| formula | space group | functional | αV/3 at 300 K (r2SCAN) [ppm/K] |
|---|---|---|---|
| P | Amm2 | ML-r2SCAN, quasi-harmonic to first order | 11.4 |